{"formula": "amorphous Zn0.65W0.13In0.11Si0.11O1.425", "xc": "ML-r2SCAN", "remark": "a learned potential made the glass", "total dielectric constant (electronic + ionic)": 12.8}